Neural-network predictions for possibly hypothetical materials (not first-principles results):

ML-HSE06 hybrid DFT run on KSb₃O₈ (space group Cmcm), antimony vacancy (remark: further charges may be stable) finished: transition level above valence band (+1/0) = 1.39 eV
ML-r²SCAN with HSE06 band edges run on Ag₂HgSiS₄ (space group Pmn2₁), arsenic at the silicon position (remark: further charges may be stable) finished: transition level above valence band (+1/0) = 1.26 eV
ML-r²SCAN+rVV10 with HSE06 band edges run on CsGaP (space group P21/c), P vacancy (remark: further charges may be stable) finished: transition level above valence band (+1/0) = 0.73 eV
ML-r²SCAN with HSE06 band edges run on BaCaF4 (space group Cmc21), interstitial F (remark: further charges may be stable) finished: transition level above valence band (+1/0) = 0.89 eV
ML-r²SCAN with HSE06 band edges run on C₈H₂₀AlN₃ (space group P1̄), gadolinium at the hydrogen position (remark: further charges may be stable; 4f levels left out) finished: transition level above valence band (+1/0) = 2.91 eV
ML-HSE06 hybrid DFT run on ordered CuGa₀.₅Al₀.₅Te₂ (space group I4̄), beryllium at the aluminum position (remark: further charges may be stable) finished: transition level above valence band (+1/0) = 0.01 eV
ML-HSE06 hybrid DFT run on BaZn₂Si₂O₇ (space group Cmcm), nitrogen at the silicon position (remark: further charges may be stable) finished: transition level above valence band (+1/0) = 1.93 eV
ML-HSE06 hybrid DFT run on CsK2Sb (space group Fm-3m), Te on Sb's site (remark: further charges may be stable) finished: transition level above valence band (+1/0) = 1.79 eV
ML-r²SCAN with HSE06 band edges run on K₈ZrGe₃O₁₂ (space group P1̄), oxygen vacancy (remark: further charges may be stable) finished: transition level above valence band (+1/0) = 2.32 eV
ML-HSE06 hybrid DFT run on sodalite-type Mg₄P₆N₁₂S, arsenic at the sulfur position (remark: further charges may be stable) finished: transition level above valence band (+1/0) = 1.14 eV
ML-r²SCAN+rVV10 with HSE06 band edges run on Sr₃In₂P₄ (space group Pnnm), dysprosium at the strontium position (remark: further charges may be stable; 4f levels left out) finished: transition level above valence band (+1/0) = 1.33 eV
ML-HSE06 hybrid DFT run on Cu₂WS₄ (space group I4̄2m), hydrogen at an interstitial site (remark: further charges may be stable) finished: transition level above valence band (+1/0) = 1.24 eV
ML-r²SCAN with HSE06 band edges run on Al₂CS (space group P4̄m2), phosphorus at the carbon position (remark: further charges may be stable) finished: transition level above valence band (+1/0) = 1.14 eV
ML-r²SCAN with HSE06 band edges run on strontium vanadate fluorapatite (Sr₅V₃O₁₂F), hydrogen at an interstitial site (remark: further charges may be stable) finished: transition level above valence band (+1/0) = 3.92 eV
ML-r²SCAN+rVV10 with HSE06 band edges run on MgBeSn₂As₄ (space group I4̄), molybdenum at the arsenic position (remark: further charges may be stable) finished: transition level above valence band (+1/0) = 0.23 eV
ML-HSE06 hybrid DFT run on Bi₂ZnSnO₈ (space group C2/c), tin on the oxygen site (remark: further charges may be stable) finished: transition level above valence band (+1/0) = 1.46 eV
ML-r²SCAN+rVV10 with HSE06 band edges run on C₂₀H₄₀N₄P₂ (space group P1̄), carbon vacancy (remark: further charges may be stable) finished: transition level above valence band (+1/0) = 0.26 eV
ML-r²SCAN with HSE06 band edges run on TaRuP (space group F4̄3m), ruthenium vacancy (remark: further charges may be stable) finished: transition level above valence band (+1/0) = 1.13 eV
ML-HSE06 hybrid DFT run on SrHfS3 (space group Pnma), Cl on S's site (remark: further charges may be stable) finished: transition level above valence band (+1/0) = 2.30 eV
ML-DD-RSH-CAM run on KLi3VBi6Cl27 (space group P1), Cl vacancy (remark: further charges may be stable) finished: transition level above valence band (+1/0) = 1.78 eV
ML-HSE06 hybrid DFT run on AgMgGaSe₃ (space group Cm), neodymium at the silver position (remark: further charges may be stable; 4f levels left out) finished: transition level above valence band (+1/0) = 1.21 eV
ML-HSE06 hybrid DFT run on La2(CN2)3 (space group C2/m), interstitial N (remark: further charges may be stable) finished: transition level above valence band (+1/0) = 1.34 eV
ML-r²SCAN+rVV10 with HSE06 band edges run on ordered Sr₃Sb₀.₅P₁.₅ (space group P2₁/m), phosphorus vacancy (remark: further charges may be stable) finished: transition level above valence band (+1/0) = 1.33 eV
ML-r²SCAN with HSE06 band edges run on NaP (space group P2₁2₁2₁), sulfur at the phosphorus position (remark: further charges may be stable) finished: transition level above valence band (+1/0) = 0.63 eV
ML-HSE06 hybrid DFT run on CaZn₄O₅ (space group I4̄m2), lanthanum at the calcium position (remark: further charges may be stable) finished: transition level above valence band (+1/0) = 2.80 eV
ML-HSE06 hybrid DFT run on SrFeO(BO₃) (space group Pnma), fluorine at the oxygen position (remark: further charges may be stable) finished: transition level above valence band (+1/0) = 2.95 eV
ML-HSE06 hybrid DFT run on CuMgGaSe₃ (space group Cm), cobalt at the magnesium position (remark: further charges may be stable) finished: transition level above valence band (+1/0) = 0.01 eV
ML-HSE06 hybrid DFT run on HgGa₄As₄Se (space group R3m), arsenic vacancy (remark: further charges may be stable) finished: transition level above valence band (+1/0) = 0.54 eV
ML-HSE06 hybrid DFT run on As2S3 (space group P-1), Pt on S's site (remark: further charges may be stable) finished: transition level above valence band (+1/0) = 0.51 eV
ML-r²SCAN with HSE06 band edges run on Na₂Nb₄O₁₁ (space group P1), oxygen vacancy (remark: further charges may be stable) finished: transition level above valence band (+1/0) = 3.89 eV
ML-DD-RSH-CAM run on Sr2GaSbO6 (space group I4/m), Li on Sr's site (remark: further charges may be stable) finished: transition level above valence band (+1/0) = 1.12 eV
ML-DD-RSH-CAM run on Sr3Hf2O7 (space group Fmm2), interstitial O (remark: further charges may be stable) finished: transition level above valence band (+1/0) = 1.65 eV